Values estimated by a neural network for possibly hypothetical materials:

We ran ML-r²SCAN on the HfC/GaN (000-1) interface and found that its interfacial energy γ is -0.41 J/m².
When the WNi$_4$/Si (110) interface, with Bi segregation is calculated with ML-r²SCAN, the interfacial energy γ is 0.01 J/m².
We ran ML-r²SCAN on Cr3Si on GaP(110) and found that its interfacial energy γ is 1.88 J/m².
When the NbRh$_3$/InAs (100) interface is calculated with ML-r²SCAN, the interfacial energy γ is 0.80 J/m².
We ran ML-r²SCAN on the Ti$_3$SiC$_2$/Si (110) interface, with In segregation and found that its interfacial energy γ is 0.56 J/m².
We ran ML-r²SCAN on the LaCu$_2$/AlSb (001) interface and found that its interfacial energy γ is -0.80 J/m².
We ran ML-r²SCAN on the Er$_3$Si$_5$/GaAs (110) interface and found that its interfacial energy γ is -0.09 J/m².
When La3Se4 on InP(001) is calculated with ML-r²SCAN, the interfacial energy γ is 0.45 J/m².